Calculated results with some random noise added

monoclinic HfO2, Si occupying one Hf site in the first coordination shell of the O interstitial / approximate HSE06 / complex binding energy for total charge +1: 1.45 eV
theta-Al2O3 (C2/m), Si on Al's site next to a vacancy of O / approximate HSE06 (remark: Si_Al–v_O(+3) has rearranged away from the named sites) / pair binding energy at total charge +3: -0.89 eV
wurtzite ZnO (P63mc), Cu on Zn's site next to Si on Zn's site / approximate HSE06 / Fermi-level-dependent binding energy at the valence band's top: 0.28 eV
rutile GeO2, substitutional As on the Ge site immediately neighbouring Si occupying one Ge site / approximate HSE06 / binding energy for all-neutral constituents: 0.3 eV